Machine-learning estimates, not calculations

ML-predicted HSE06 run on 4H-SiC (P63mc), complex of substitutional O on the C sublattice and Ti replacing a C atom finished: energy gain upon O_C(0) + Ti_C(-1) → O_C–Ti_C(-1) = 1.41 eV
ML-estimated HSE06 run on monoclinic HfO2, nearest-neighbour configuration of Ba occupying one Hf site and a single Se atom replacing O finished: pair binding energy (Ba_Hf(-2) + Se_O(0) → Ba_Hf–Se_O(-2)) = 0.62 eV
ML-predicted HSE06 run on hexagonal La2O3, complex of W at a La site and an extra, interstitial O atom finished: reaction energy gain for W_La(-2) + O_i(-2) → W_La–O_i(-4) = 0.08 eV
ML-HSE06 run on zircon, ZrSiO4, S_O-Ti_Si complex (remark: shallow levels aren't counted) finished: transition level for -1/-2 relative to the VBM = 6.02 eV
estimated HSE06 run on alpha-Al2O3, Nb on Al's site next to Y on Al's site (remark: shallow levels aren't counted) finished: transition level for -1/-2 relative to the VBM = 7.52 eV
surrogate HSE06 run on wurtzite AlN, nearest-neighbour pair of O substituting for N and the K_i defect finished: binding energy (positive if they attract) (O_N(-1) + K_i(+1) → O_N–K_i(0)) = 1.43 eV
ML-predicted HSE06 run on crystalline InGaZnO4, with Ga and Zn ordered in rows, single W atom replacing In as a nearest neighbour of one Sc atom in place of a host Zn atom finished: defect-pair binding energy for Sc_Zn(+1) + W_In(+1) → Sc_Zn–W_In(+2) = -0.19 eV
estimated HSE06 run on monoclinic ZrO2 (P21/c), Cl_i interstitial paired with interstitial fluorine (remark: shallow levels aren't counted) finished: transition level above valence band (0/-1) = 2.78 eV